| crystal | symmetry | theory | ħω_p [eV] |
|---|---|---|---|
| Si6Al2Zn | Immm | ML-r2SCAN | 2.3 |
| SrTe9Bi2 | R-3m | ML-r2SCAN | 4.6 |
| GeS$_3$Se$_4$Y$_8$ | R$\bar{3}$m, rhombohedral | ML-r2SCAN | 3.8 |
| CuZn$_3$Zr | Cmcm, orthorhombic | ML-r2SCAN | 4.2 |
| La3Sn4Sb | I4/mcm | ML-r2SCAN | 2.2 |
| In$_4$MgTa | F$\bar{4}$3m, cubic | ML-r2SCAN | 4.0 |
| InLa$_{12}$Ni$_5$ | Immm, orthorhombic | ML-r2SCAN | 1.9 |
| AgBaSi$_3$Sr | Fmmm, orthorhombic | ML-r2SCAN | 1.3 |